Machine-learning estimates for materials that may not exist:

a cubic LaNi2(110)/orthorhombic ThS2(001) junction, lattice match 4 was studied in ML-r²SCAN+rVV10, where its interface dipole equals -1.07 eV.

Within ML-r²SCAN+rVV10, a cubic Al(110)/rhombohedral In6WO12(11-20) junction is found to have an interface dipole of 1.11 eV.

Within ML-r²SCAN+rVV10, Fm-3m PbSe(110) on Fm-3m Mg2Si(110) is found to have an interface dipole of 0.05 eV.

Within ML-r²SCAN+rVV10, Fm-3m Ag(110) on P-3m1 BaMg2Sb2(0001) is found to have an interface dipole of 0.78 eV.

Fm-3m CsF(110) on I-4 Cu2ZnSnS4(100) was studied in ML-r²SCAN+rVV10, where its interface dipole equals -0.63 eV.

a tetragonal BaHBr(001)/hexagonal AlN(10-10) junction was studied in ML-r²SCAN+rVV10, where its interface dipole equals -0.29 eV.

Within ML-r²SCAN+rVV10, a tetragonal NaMgAs(101)/tetragonal CuGaS2(101) junction is found to have an interface dipole of -1.67 eV.

Within ML-r²SCAN+rVV10, a cubic Bi4Ge3O12(110)/cubic C(111) junction is found to have an interface dipole of -0.68 eV.

a hexagonal CdS(10-10)/tetragonal BPO4(100) junction was studied in ML-r²SCAN+rVV10, where its interface dipole equals 0.22 eV.

Within ML-r²SCAN+rVV10, a cubic TbN(100)/cubic Bi4Si3O12(110) junction is found to have an interface dipole of -0.98 eV.

Pm-3m RuAl(111) on Pmmm KAuO2(011) was studied in ML-r²SCAN+rVV10, where its interface dipole equals 0.67 eV.

Within ML-r²SCAN+rVV10, an orthorhombic NaAlF4(010)/cubic MgO(100) junction is found to have an interface dipole of -0.76 eV.

Within ML-r²SCAN+rVV10, a tetragonal MoO2(100)/orthorhombic LaYO3(110) junction is found to have an interface dipole of 3.18 eV.

a cubic Cu(111)/orthorhombic BaNb2O6(001) junction was studied in ML-r²SCAN+rVV10, where its interface dipole equals 1.30 eV.

Within ML-r²SCAN+rVV10, a hexagonal MoTe2(0001)/monoclinic Nb2O5(100) junction is found to have an interface dipole of -0.32 eV.

a cubic Fe(110)/orthorhombic Cu3PSe4(110) junction was studied in ML-r²SCAN+rVV10, where its interface dipole equals 0.27 eV.

a tetragonal TaRu(101)/trigonal La2O2Se(01-11) junction was studied in ML-r²SCAN+rVV10, where its interface dipole equals 2.10 eV.

Within ML-r²SCAN+rVV10, a tetragonal In(110)/cubic Y2Ti2O7(100) junction is found to have an interface dipole of 0.27 eV.

a tetragonal SrGa4(112)/hexagonal InGaO3(11-20) junction was studied in ML-r²SCAN+rVV10, where its interface dipole equals -0.13 eV.

Within ML-r²SCAN+rVV10, a tetragonal Mg2NF(001)/tetragonal Cu2ZnSiTe4(001) junction is found to have an interface dipole of -1.11 eV.

a tetragonal La2BiO2(101)/hexagonal AlN(10-10) junction was studied in ML-r²SCAN+rVV10, where its interface dipole equals -1.70 eV.

Within ML-r²SCAN+rVV10, I-4 Zr3Te(110) on P4/nmm BiOF(001) is found to have an interface dipole of -0.47 eV.

Within ML-r²SCAN+rVV10, Pm-3m TmIn3(100) on Pm-3m SrTiO3(100), fit 2 is found to have an interface dipole of -0.33 eV.

a cubic SrTiO3(100)/cubic NaF(100) junction, lattice match 2 was studied in ML-r²SCAN+rVV10, where its interface dipole equals 1.43 eV.

Within ML-r²SCAN+rVV10, a cubic SrPd2(100)/cubic AlSb(110) junction is found to have an interface dipole of -0.90 eV.

an orthorhombic VB(010)/orthorhombic Ca2SnO4(010) junction was studied in ML-r²SCAN+rVV10, where its interface dipole equals 0.55 eV.

Within ML-r²SCAN+rVV10, a cubic ScS(100)/cubic SiC2N4(111) junction is found to have an interface dipole of -0.55 eV.

Cmc21 Ag2GeS3(100) on R-3m RbLaS2(10-14) was studied in ML-r²SCAN+rVV10, where its interface dipole equals 1.18 eV.

Within ML-r²SCAN+rVV10, a cubic MgO(100)/orthorhombic CrSBr(001) junction is found to have an interface dipole of -0.29 eV.

Within ML-r²SCAN+rVV10, a cubic MgCu2(111)/rhombohedral B(10-11) junction is found to have an interface dipole of -0.37 eV.

Within ML-r²SCAN+rVV10, a rhombohedral NiS(10-11)/tetragonal Sr4As2O(001) junction is found to have an interface dipole of 2.05 eV.

a cubic LiF(100)/cubic Li2S(110) junction was studied in ML-r²SCAN+rVV10, where its interface dipole equals -1.31 eV.